Compound, Space group, Method, Bulk modulus B [GPa]
Au5MoAl4, P4/mmm, ML-r²SCAN, 150
Pd12InBi3, P4/mmm, ML-r²SCAN, 147
Ca2AlPt4Co3, P-4m2, ML-r²SCAN, 129
TbY3Ni2Ge8F6, P4/mmm, ML-r²SCAN, 93
Sr3MnTi2O9, Pbam, ML-r2SCAN+U, 185
HgCd2Se2Te, Cmc21, ML-r2SCAN+rVV10, 50
Ir2MnTl, P4/mmm, ML-r²SCAN, 185
ScNi6Mn4, P-6m2, ML-r²SCAN, 146